Predictions of a model fitted to DFT for materials that may not exist (not simulated directly):

Ac<sub>4</sub>AsSi<sub>2</sub>O<sub>8</sub>Br (P2<sub>1</sub>/m) by ML-DFT-HSE06 -> predicted band gap 3.08 eV
Cu<sub>2</sub>CdGeTeSe<sub>3</sub> (Cm) by ML-DFT-HSE06 -> predicted band gap 0.80 eV
La<sub>2</sub>Ce<sub>4</sub>O<sub>11</sub> (C2/m) by ML-DFT-HSE06 -> predicted band gap 3.61 eV
FrGaSe<sub>2</sub> (C2/c) by ML-DFT-HSE06 -> predicted band gap 3.16 eV
Ca4Cu6S5O5 (Cmmm) by ML-GW (G0W0 from r²SCAN) -> predicted band gap 0.67 eV
Y<sub>7</sub>BSi<sub>8</sub>O<sub>28</sub> (P2) by ML-PBE0 -> predicted band gap 7.33 eV
GdMnO<sub>4</sub> (I4<sub>1</sub>/amd) by ML-DFT-HSE06 -> predicted band gap 3.01 eV
ordered GeBBr<sub>0.5</sub>Cl<sub>0.5</sub>N<sub>2</sub> (Pca2<sub>1</sub>) by ML-DFT-HSE06 -> predicted band gap 4.30 eV
ZrBeGa4Ge3N10 (R3m) by ML-DD-RSH-CAM with spin-orbit coupling -> predicted band gap 2.88 eV
BiB<sub>2</sub>P<sub>4</sub>Se<sub>9</sub> (P2<sub>1</sub>/c) by ML-DFT-HSE06 -> predicted band gap 2.15 eV
Ga<sub>2</sub>GeI<sub>8</sub> (Pm) by ML-DFT-HSE06 -> predicted band gap 3.01 eV
MnWCeO6 (Pc) by ML-DFT-HSE06 -> predicted band gap 1.93 eV
orthorhombic Y₂ZrGeSe₆ (Pnnm) by ML-DFT-HSE06 -> predicted band gap 1.21 eV
Zn3Ga3SbP2S3 (P-1) by ML-DFT-HSE06 -> predicted band gap 1.77 eV
LaScAlTlO5 (P21) by ML-DFT-HSE06 -> predicted band gap 4.06 eV
LiTl<sub>2</sub>TiF<sub>6</sub> (C2/m) by ML-DFT-HSE06 -> predicted band gap 2.79 eV